# Learned estimates of DFT results for real and hypothetical materials

## MgSi$_{10}$C$_{10}$(11$\bar{2}$0) slab (space group R3m, no. 160), from the bulk band edges
ML-HSE06 results
valence band maximum below the vacuum level: 5.93 eV